Machine-learning estimates, not calculations

formula & method & remark & work of separation [J/m²] \\
\hline
La(001)/ThO2(110) & estimated r²SCAN+rVV10 & this method failed a lab check: a work of adhesion's change between two substrates & 1.5 \\
I4/mmm TiAl3(101) on Fm-3m RaF2(111) & estimated r²SCAN+rVV10 & this method failed a lab check: work of separation & 0.9 \\